Output of a DFT surrogate for possibly hypothetical materials.

ML-r²SCAN+rVV10 run on Hg3BeTe4 [P-43m] finished: highest longitudinal-optic mode frequency at the Brillouin zone centre = 406 cm^-1
ML-r2SCAN meta-GGA run on trigonal CaNa2SnS4 [P3121, No. 152] finished: highest longitudinal-optic mode frequency at the Brillouin zone centre = 376 cm^-1
ML-r2SCAN meta-GGA run on triclinic Na2Ca6Gd2AgAs7 [P1, No. 1] finished: highest longitudinal-optic mode frequency at the Brillouin zone centre = 249 cm^-1
ML-r²SCAN+rVV10 run on trigonal Sr2CaSe3 [P-3m1, No. 164] finished: highest longitudinal-optic mode frequency at the Brillouin zone centre = 245 cm^-1
ML-r2SCAN meta-GGA run on orthorhombic Zn2GaTaN4 [Pmn21, No. 31] finished: highest longitudinal-optic mode frequency at the Brillouin zone centre = 844 cm^-1
ML-r²SCAN+U run on monoclinic ZnCoF5 [C2/c, No. 15] finished: highest longitudinal-optic mode frequency at the Brillouin zone centre = 672 cm^-1
ML-r²SCAN+rVV10 run on monoclinic Cd2InGaSb2S2 [C2/m, No. 12] finished: highest longitudinal-optic mode frequency at the Brillouin zone centre = 333 cm^-1
ML-r2SCAN meta-GGA run on RbNbO3 [Amm2] finished: highest longitudinal-optic mode frequency at the Brillouin zone centre = 811 cm^-1
ML-r²SCAN+rVV10 run on orthorhombic BaSr21CeSb7As9 [Imm2, No. 44] finished: highest longitudinal-optic mode frequency at the Brillouin zone centre = 197 cm^-1
ML-r²SCAN+rVV10 run on orthorhombic CsGdZnSe3 [Cmcm, No. 63] finished: highest longitudinal-optic mode frequency at the Brillouin zone centre = 238 cm^-1
ML-r2SCAN meta-GGA run on triclinic Hf4CdNiO10 [P1, No. 1] finished: highest longitudinal-optic mode frequency at the Brillouin zone centre = 748 cm^-1
ML-r2SCAN meta-GGA run on CaZnB2O5 [C2] finished: highest longitudinal-optic mode frequency at the Brillouin zone centre = 1473 cm^-1
ML-r2SCAN meta-GGA run on monoclinic Mg3Mo2O9 [Cc, No. 9] finished: highest longitudinal-optic mode frequency at the Brillouin zone centre = 989 cm^-1
ML-r2SCAN meta-GGA run on rhombohedral YCrS3 [R-3, No. 148] finished: highest longitudinal-optic mode frequency at the Brillouin zone centre = 366 cm^-1
ML-r2SCAN meta-GGA run on orthorhombic Ba9MoW2N12 [Pmn21, No. 31] finished: highest longitudinal-optic mode frequency at the Brillouin zone centre = 913 cm^-1
ML-r²SCAN+rVV10 run on triclinic Si2H8Br3CuNO [P-1, No. 2] finished: highest longitudinal-optic mode frequency at the Brillouin zone centre = 3451 cm^-1
ML-r2SCAN meta-GGA run on monoclinic LaCaB3O7 [Cm, No. 8] finished: highest longitudinal-optic mode frequency at the Brillouin zone centre = 1396 cm^-1
ML-r²SCAN+rVV10 run on SrInAgTe2Se [Cmcm] finished: highest longitudinal-optic mode frequency at the Brillouin zone centre = 192 cm^-1
ML-r2SCAN meta-GGA run on rhombohedral Na3PdRh3S8 [R-3m, No. 166] finished: highest longitudinal-optic mode frequency at the Brillouin zone centre = 354 cm^-1
ML-r²SCAN+rVV10 run on Sr8Ca3MgAs4P4 [P21/c] finished: highest longitudinal-optic mode frequency at the Brillouin zone centre = 325 cm^-1
ML-r²SCAN+rVV10 run on SrZnF4 [I41/a] finished: highest longitudinal-optic mode frequency at the Brillouin zone centre = 517 cm^-1
ML-r2SCAN meta-GGA run on orthorhombic La3ScS6 [Pnnm, No. 58] finished: highest longitudinal-optic mode frequency at the Brillouin zone centre = 373 cm^-1
ML-r2SCAN meta-GGA run on KCrS2 [R-3m] finished: highest longitudinal-optic mode frequency at the Brillouin zone centre = 352 cm^-1
ML-r2SCAN meta-GGA run on Lu3AlO6 [Cmc21] finished: highest longitudinal-optic mode frequency at the Brillouin zone centre = 799 cm^-1